Estimates for ideal, clean interfaces

ML-predicted r2SCAN+rVV10 predicts that Fd-3m Bi2Ru2O7(111) on Fm-3m PbSe(111) (remark: this method failed a lab check: work of separation) has a work of separation (WoS) of 0.63 J/m². ML-predicted r2SCAN+rVV10 gives Im-3m K(110) on Pm-3m NbRh3(100) a work of separation (WoS) of 1.23 J/m². ML-predicted r2SCAN+rVV10 gives Imm2 Cu2GeTe3(101) on R-3m BaSiF6(11-20) (remark: this method failed a lab check: work of separation) a work of separation (WoS) of 0.32 J/m². ML-predicted r2SCAN+rVV10 gives trigonal MgO2H2(0001)/hexagonal GaN(10-10) a work of separation (WoS) of 1.13 J/m². ML-predicted r2SCAN+rVV10 gives CuZn(110)/C-terminated Ti3AlC(001) (antiperovskite type) (remark: this method has passed no lab check, and failed one on pairs that react) an interfacial cleavage energy of 2.57 J/m². ML-predicted r2SCAN+rVV10 gives hexagonal SrAs(10-10)/monoclinic BaBiO3(10-1) a work of separation (WoS) of 2.09 J/m². ML-predicted r2SCAN+rVV10 gives Ag(001)/Sn-terminated CaSnO3(010) (orthorhombic perovskite type) (remark: this method failed a lab check: a work of adhesion's change between two substrates) an interfacial cleavage energy of 1.22 J/m². ML-predicted r2SCAN+rVV10 predicts that tetragonal TlInSe2(211)/tetragonal AgIn5Se8(001) has a work of separation (WoS) of 0.38 J/m². ML-predicted r2SCAN+rVV10 gives Cu3Au-type VIr3(100)/face-centered cubic Au(110) a work of separation (WoS) of 3.94 J/m². ML-predicted r2SCAN+rVV10 predicts that P63/mmc TaS2(0001) on Pnnm RuSb2(010) (remark: this method failed a lab check: work of separation) has a work of separation (WoS) of 0.89 J/m². ML-predicted r2SCAN+rVV10 predicts that rhombohedral B(10-11)/trigonal Ge2Sb2Te5(0001) has a work of separation (WoS) of 1.74 J/m². ML-predicted r2SCAN+rVV10 predicts that CsCl-type TiRe(110)/orthorhombic perovskite NaMgF3(010) (remark: this method failed a lab check: work of separation) has a work of separation (WoS) of 0.87 J/m².